Neural-network predictions for possibly hypothetical materials (not calculations).

ML-r²SCAN gives trigonal PGeSeCa6 (space group #149) a Poisson's ratio σ of 0.263.
ML-r²SCAN+rVV10 predicts that C10H8CoCl2O6V2 (space group P-1) has a Poisson's ratio σ of 0.292.
ML-r²SCAN gives hexagonal CdPtGd (space group #189) a Poisson's ratio σ of 0.355.
ML-r²SCAN gives monoclinic WNb6HfS4 (space group #6) a Poisson's ratio σ of 0.300.
ML-r²SCAN gives cubic ZrHf3C3N (space group #221) a Poisson's ratio σ of 0.183.
ML-r²SCAN+rVV10 gives rhombohedral BiSiSe3 (space group #148) a Poisson's ratio σ of 0.274.
ML-r²SCAN predicts that triclinic AlSmO3 (space group #2) has a Poisson's ratio σ of 0.311.
ML-r²SCAN gives monoclinic Zr3PdO8 (space group #11) a Poisson's ratio σ of 0.316.
ML-r²SCAN predicts that hexagonal Pb2Al3NiSc3 (space group #189) has a Poisson's ratio σ of 0.252.
ML-r²SCAN predicts that orthorhombic Sr5As2S2 (space group #63) has a Poisson's ratio σ of 0.264.
ML-r²SCAN+U predicts that tetragonal CoSr2Si2O7 (space group #108) has a Poisson's ratio σ of 0.296.
ML-r²SCAN predicts that tetragonal Ga4Mg5Ge (space group #123) has a Poisson's ratio σ of 0.329.
ML-r²SCAN gives tetragonal Al6Pd2Ba2B3 (space group #107) a Poisson's ratio σ of 0.249.
ML-r²SCAN predicts that hexagonal InPt2Sn (space group #194) has a Poisson's ratio σ of 0.351.
ML-r²SCAN predicts that hexagonal BiCo2Sb (space group #187) has a Poisson's ratio σ of 0.266.
ML-r²SCAN gives monoclinic La3PO3 (space group #12) a Poisson's ratio σ of 0.341.